1. tetragonal Cu6HfSi2 (P4/mmm): ML-r2SCAN DOS at E_F 0.326 per eV per atom
2. monoclinic AlNb2ScRbO2 (Pm): ML-r2SCAN DOS at E_F 0.323 per eV per atom
3. orthorhombic FeHf24Si15 (Pma2): ML-r2SCAN DOS at E_F 0.467 per eV per atom
4. hexagonal Mo4P3N (P63/mmc): ML-r2SCAN+rVV10 DOS at E_F 0.377 per eV per atom